Surrogate-model predictions

Q: What does ML-predicted DFT (r2SCAN) give for Al migration by the interstitial mechanism in Si (space group Fd-3m) (diamond-cubic, charge 0)?
A: The migration barrier is 1.34 eV.

Task: estimate the estimated hybrid DFT (HSE06) result for a defect pair of P substituting for Hf and a Hf vacancy defect in HfZrO₄ (hafnium zirconate) (space group Pc) (long-range-ordered alloy).
Answer: binding energy (positive if bound) for Fermi level at the host's own trapped hole's level 0.89 eV

Task: estimate the surrogate hybrid DFT (HSE06) result for O on Si's site next to a vacancy of Si in alpha-quartz SiO2 (space group P3221).
Answer: binding energy (positive if bound) for O_Si× + Vac_Si′′ ⇌ (O_Si–Vac_Si)′′ 2.48 eV

Q: What does ML-predicted hybrid DFT (HSE06) give for vacancy-assisted diffusion of substitutional Be on Zn sites in ZnSe (zinc(II) selenide) (-2 charge state)?
A: The migration barrier is 1.47 eV.

Q: What does surrogate hybrid DFT (HSE06) give for a defect pair of Re substituting for Ga and a N vacancy defect in GaN (gallium(III) nitride) (remark: shallow levels aren't counted)?
A: The (3+/2+) CTL above the VBM is 0.85 eV.

Q: What does surrogate hybrid DFT (HSE06) give for a defect pair of Cd substituting for Be and Se substituting for O in wurtzite beryllia (space group P6₃mc)?
A: The binding energy (positive if bound) for Fermi energy at mid-gap is 0.36 eV.

Task: estimate the surrogate hybrid DFT (HSE06) result for a defect pair of P substituting for N and C at an interstitial site in h-boron nitride (space group P6₃/mmc).
Answer: binding energy (positive if bound) for neutral defects 1.57 eV

Q: What does ML-estimated hybrid DFT (HSE06) give for a defect pair of Be substituting for Hf and N at an interstitial site in monoclinic hafnium dioxide (remark: shallow levels aren't counted)?
A: The (3−/5−) CTL above the VBM is 4.28 eV.

Q: What does ML-predicted hybrid DFT (HSE06) give for a defect pair of Na substituting for W and a native W interstitial in 2H-tungsten(IV) selenide?
A: The binding energy (positive if bound) for neutral defects is 3.61 eV.

Task: estimate the ML-estimated hybrid DFT (HSE06) result for Mo on In's site next to a vacancy of O in bixbyite In2O3 (space group Ia-3).
Answer: binding energy (positive if bound) for Mo_In•• + Vac_O•• ⇌ (Mo_In–Vac_O)•••• -1.27 eV

Q: What does ML-estimated hybrid DFT (HSE06) give for Mg on Ti's site next to interstitial Mn in rutile TiO2 (space group P42/mnm)?
A: The binding energy (positive if bound) for Mg_Ti′′ + Mnᵢ• ⇌ (Mg_Ti–Mnᵢ)′ is 0.37 eV.

Q: What does ML-hybrid DFT (HSE06) give for a defect pair of P substituting for Si and Y substituting for Si in sinoite (disilicon dinitride oxide)?
A: The binding energy (positive if bound) for Fermi energy at the conduction band edge is -1.07 eV.

Task: estimate the surrogate hybrid DFT (HSE06) result for Fe on Al's site next to Zn on Al's site in wurtzite AlN (space group P63mc).
Answer: binding energy (positive if bound) for neutral defects 0.34 eV

Q: What does ML-estimated hybrid DFT (HSE06) give for a defect pair of Nb substituting for Sc and Nb substituting for Sc in cubic scandium(III) oxide (remark: shallow levels aren't counted)?
A: The (2+/1+) CTL above the VBM is 3.92 eV.

Q: What does ML-estimated hybrid DFT (HSE06) give for a defect pair of Ge substituting for Al and Zr substituting for Al in rhombohedral lanthanum aluminum oxide (remark: shallow levels aren't counted)?
A: The (1+/0) CTL above the VBM is 5.21 eV.

Task: estimate the surrogate hybrid DFT (HSE06) result for In on Ga's site next to interstitial F in β-Ga2O3 (space group C2/m).
Answer: binding energy (positive if bound) for In_Ga× + Fᵢ× ⇌ (In_Ga–Fᵢ)× 0.13 eV

Task: estimate the ML-predicted hybrid DFT (HSE06) result for Fe on Al's site next to interstitial vanadium (V, which isn't a vacancy) in theta-Al2O3 (space group C2/m).
Answer: binding energy (positive if bound) for Fe_Al× + vanadiumᵢ•• ⇌ (Fe_Al–vanadiumᵢ)•• 0.27 eV

Q: What does ML-hybrid DFT (HSE06) give for a defect pair of K substituting for C and S substituting for C in 4H-carborundum (space group P6₃mc) (remark: shallow levels aren't counted)?
A: The (1+/0) CTL above the VBM is 1.58 eV.

Q: What does estimated hybrid DFT (HSE06) give for a defect pair of C substituting for As and P substituting for Ga in GaAs (gallium(III) arsenide) (remark: shallow levels aren't counted)?
A: The (1+/0) CTL above the VBM is 1.1 eV.

Task: estimate the ML-estimated hybrid DFT (HSE06) result for a defect pair of Te substituting for As and Y substituting for In in CuAu-type GaInAs₂ (long-range-ordered alloy).
Answer: binding energy (positive if bound) for Fermi energy at the conduction band edge 0.04 eV

Task: estimate the estimated hybrid DFT (HSE06) result for a defect pair of Mn substituting for Ti and Sn substituting for Ti in tetragonal strontium titanium oxide (space group I4/mcm) (remark: shallow levels aren't counted).
Answer: (0/1−) CTL below the CBM 1.76 eV

Task: estimate the ML-predicted hybrid DFT (HSE06) result for migration of the Nb interstitial in tetragonal stannous oxide (space group P4/nmm) (neutral).
Answer: migration barrier 0.98 eV

Q: What does estimated hybrid DFT (HSE06) give for a defect pair of Sc substituting for Zr and Be at an interstitial site in monoclinic zirconium oxide?
A: The binding energy (positive if bound) for Sc_Zr′ + Beᵢ× ⇌ (Sc_Zr–Beᵢ)′ is 0.21 eV.

Task: estimate the ML-predicted hybrid DFT (HSE06) result for a defect pair of Al substituting for Si and Li at an interstitial site in zinc blende SiGe (long-range-ordered alloy).
Answer: binding energy (positive if bound) for neutral defects 1.5 eV

Task: estimate the surrogate hybrid DFT (HSE06) result for a defect pair of Be substituting for Ga and a P vacancy defect in GaP (gallium(III) phosphide) (remark: shallow levels aren't counted).
Answer: (0/1−) CTL above the VBM 1.66 eV

Q: What does ML-estimated hybrid DFT (HSE06) give for a defect pair of Ge substituting for Zn and H at an interstitial site in InGaZnO₄ (indium gallium zinc oxide) (space group P2/m) (long-range-ordered alloy)?
A: The binding energy (positive if bound) for Ge_Zn•• + Hᵢ• + 2 e⁻ ⇌ (Ge_Zn–Hᵢ)• is -0.52 eV.

Q: What does ML-predicted hybrid DFT (HSE06) give for B on Si's site next to Fe on Si's site in β-Si3N4 (space group P63/m)?
A: The binding energy (positive if bound) for Fermi energy at mid-gap is -0.35 eV.

Q: What does surrogate DFT (r2SCAN) give for migration of the Bi interstitial in ZnTe (zinc telluride) (-1 charge state)?
A: The migration barrier is 1.01 eV.

Task: estimate the ML-hybrid DFT (HSE06) result for a defect pair of Pd at a substitutional site and Fe at an interstitial site in cubic diamond (carbon) (remark: shallow levels aren't counted).
Answer: (0/1−) CTL above the VBM 3.96 eV

Task: estimate the surrogate hybrid DFT (HSE06) result for a defect pair of Ca substituting for Cd and In substituting for Cd in CdTe (cadmium(II) telluride).
Answer: binding energy (positive if bound) for Fermi energy at mid-gap 0.04 eV

Q: What does ML-hybrid DFT (HSE06) give for a defect pair of an O vacancy defect and F at an interstitial site in ZnO (zinc(II) oxide) (remark: shallow levels aren't counted)?
A: The (1+/1−) CTL above the VBM is 2.29 eV.

Task: estimate the surrogate DFT (r2SCAN) result for vacancy-assisted diffusion of substitutional P on As sites in AlAs (aluminium arsenide) (+3 charge state).
Answer: migration barrier 2.09 eV